Estimated by a model fitted to DFT

compound  space group  case  method  binding energy (positive if they attract) (Fe_Hf(-1) + Nb_Hf(+1) → Fe_Hf–Nb_Hf(0)) [eV]
HfO2  Pca21  Fe on Hf's site next to Nb on Hf's site  surrogate DFT-HSE06  0.26